Output of a DFT surrogate for real and hypothetical materials (not first-principles results)

When lithium on the magnesium site in magnesium germanide Mg2Ge (Fm-3m) (in the growth environment that most promotes this defect) is calculated with ML-r²SCAN with HSE06 band edges (remark: further charges may be stable), the formation energy (EF = Eg/2) is 0.04 eV.
We ran ML-r²SCAN+rVV10 with HSE06 band edges on antisite tellurium on the manganese sublattice in thallium manganese telluride TlMnTe2 (I-42d) (in the growth environment that most promotes this defect) (remark: further charges may be stable) and found that its formation energy (EF = Eg/2) is 1.13 eV.
We ran ML-r²SCAN with HSE06 band edges on Al on Zn's site in Cu2ZnSnS4 (I-42m) (in the growth that favours it most) (remark: further charges may be stable) and found that its formation energy (EF = Eg/2) is 0.41 eV.
We ran ML-r²SCAN with HSE06 band edges on carbon on the phosphorus site in In2Ga14SbP15 (P1) (in the growth environment that most promotes this defect) (remark: further charges may be stable) and found that its formation energy (EF = Eg/2) is 1.28 eV.
We ran ML-r²SCAN+rVV10 with HSE06 band edges on arsenic on the selenium site in calcium mercury selenide CaHgSe2 (Pmc2_1) (in the growth environment that most promotes this defect) (remark: further charges may be stable) and found that its formation energy (EF = Eg/2) is 1.33 eV.
We ran an ML model of the study of a defect (r²SCAN, against HSE06's band edges, with one trapped carrier's self-interaction removed) on copper on the beryllium site in zinc beryllium selenide ZnBe2Se3 (Cc) (remark: further charges may be stable) and found that its ΔEf of the defect at midgap under optimal growth conditions for its formation is -0.14 eV.
We ran an ML model of the study of a defect (r²SCAN+rVV10, against HSE06's band edges) on the hydrogen interstitial in BTe (P6_3/mmc) (remark: further charges may be stable) and found that its ΔEf of the defect at midgap under optimal growth conditions for its formation is 1.90 eV.
We ran ML-r²SCAN+rVV10 with HSE06 band edges on S on Y's site in LiYMg2S4 (P2/m) (in the growth that favours it most) (remark: further charges may be stable) and found that its formation energy (EF = Eg/2) is 2.00 eV.
We ran an ML model of the study of a defect (r²SCAN, against HSE06's band edges) on the hydrogen interstitial in russellite Bi2WO6 (remark: further charges may be stable) and found that its ΔEf of the defect at midgap under optimal growth conditions for its formation is -0.15 eV.
We ran ML-r²SCAN+rVV10 with HSE06 band edges on nitrogen on the selenium site in BaAg2SnSeS3 (P1) (in the growth environment that most promotes this defect) (remark: further charges may be stable) and found that its formation energy (EF = Eg/2) is 2.99 eV.
When lanthanum on the sodium site in Na2MgSi5O12 (P2/c) (in the growth environment that most promotes this defect) is calculated with ML-r²SCAN with HSE06 band edges (remark: further charges may be stable), the formation energy (EF = Eg/2) is 0.51 eV.
We ran ML-r²SCAN+rVV10 with HSE06 band edges on the silver vacancy in Ag2HgSnSe3S (Cm) (in the growth environment that most promotes this defect) (remark: further charges may be stable) and found that its formation energy (EF = Eg/2) is 0.47 eV.
We ran ML-r²SCAN+rVV10 with HSE06 band edges on antisite selenium on the germanium sublattice in Cs2GeSe3 (P-1) (in the growth environment that most promotes this defect) (remark: further charges may be stable) and found that its formation energy (EF = Eg/2) is 0.89 eV.
We ran ML-r²SCAN with HSE06 band edges on magnesium on the scandium site in yttrium scandium oxide Y3ScO6 (Cmc2_1) (in the growth environment that most promotes this defect) (remark: further charges may be stable) and found that its formation energy (EF = Eg/2) is -0.53 eV.
When N on S's site in CsSmSiS4 (P212121) (in the growth that favours it most) is calculated with ML-r²SCAN+rVV10 with HSE06 band edges (remark: further charges may be stable), the formation energy (EF = Eg/2) is 1.85 eV.
When nickel on the copper site in LiCuCO3 (P2_1/c) (in the growth environment that most promotes this defect) is calculated with ML-r²SCAN with HSE06 band edges (remark: further charges may be stable), the formation energy (EF = Eg/2) is 1.72 eV.